# Properties predicted by machine learning

Calculations on TiTeS [I4/m] with ML-HSE06 yield an estimated electronic band gap of 0.0 eV.